Estimates, from a fitted model

For each compound: ML-estimated band gap [electron volts]; ML-estimated ΔH_f [eV atom⁻¹]; ML-estimated mean atomic volume [Å³ per atom]; ML-estimated bulk modulus [GPa]
Bi2Se1.87S1.13 = 0.40, -0.31, 27.4, 43.7
Gd0.95Eu0.05H3O3 = 5.68, -2.1, 8.98, 71
Sm3AsO7 = 4.77, -3.2, 13.69, 138
In0.89Ga0.11Sb0.2P0.8 = 0.99, -0.29, 26.5, 66
La2ZnS4 = 2.74, -2.0, 23.2, 64
Sr0.5Mg0.5CdGeS4 = 3.01, -1.0, 23.5, 43.8
Sr0.9Ba0.1Si6N8 = 3.72, -1.3, 11.72, 154
Ge0.91Sn0.09Te = 0.63, -0.22, 27.7, 35.4
Ga2Cu2As3Te = 0.81, -0.27, 21.8, 69
Li2CoF4 = 4.88, -2.8, 10.44, 66
CdSnW2Ag2S8 = 1.60, -0.49, 21.8, 39.8
Na3OBr0.17I0.83 = 3.07, -1.5, 21.9, 29.4
In0.75Ga0.25Sb = 0.25, -0.15, 32.6, 48.8
O12P3Pb3Tl = 3.52, -2.0, 14.48, 57
NaZnGa15Ag4S26 = 2.92, -0.9, 21.6, 46.9
CaNaCO3F = 6.78, -2.6, 13.08, 59
Ce3GeAgS7 = 2.26, -1.7, 22.7, 66
Bi2Co2O3S2 = 1.23, -1.0, 15.88, 71
K12Mg2TlSbTe10 = 1.75, -1.0, 38.2, 17.3
Lu2Ru2O7 = 0.69, -2.5, 11.58, 207
Mo0.84Ta0.16Se2 = 1.13, -0.77, 20.1, 51
Rb2Cd0.12Sn2Hg2.88S8 = 2.46, -0.66, 28.1, 21.6
Rb3In2I9 = 2.41, -1.1, 44.3, 10.8
CdNiSe2 = 0.60, -0.45, 20.2, 60